Surrogate-model predictions for known or invented materials

When Cr4In2Cu3Rh3 (P4/mmm) is calculated with ML-r²SCAN, the plasma frequency is 2.70 eV. We ran ML-r²SCAN on the crystalline HfMoC2–a-HfO2 interface, with 2 O/nm² at the interface (remark: a learned potential made the glass) and found that its unrelaxed work of separation is 3.74 J/m². When Na2InCuAg2F11 (I41/amd) is calculated with ML-r²SCAN, the hole mass is 8.9 m_e. We ran ML-r2SCAN with hybrid band edges on the a-Dy0.8Mg0.2O1.4/ML MoTe2 heterojunction (remark: a learned potential made the glass; this method failed a lab check; 4f levels left out) and found that its electron barrier is 2.73 eV.